Estimated by a model fitted to DFT

1. Pd2Si(10−11) (Fe2P type)–Na(110) interface: surrogate r²SCAN+rVV10 (remark: this method has passed no lab check, and failed one on pairs that react) interface separation energy 1.54 J/m2
2. V-terminated VB2(0001) (aluminium diboride type)–Ba(110) interface: surrogate r²SCAN+rVV10 (remark: this method has passed no lab check, and failed one on pairs that react) interface separation energy 1.79 J/m2
3. PdCoO2(0001) (R-3m) deposited on V6Si5(010) (Ibam): surrogate r²SCAN+rVV10 work of separation per unit area 5.44 J/m2
4. Fm-3m LiBr(110) on Pnma MoO3(100): surrogate r²SCAN+rVV10 work of separation per unit area 0.26 J/m2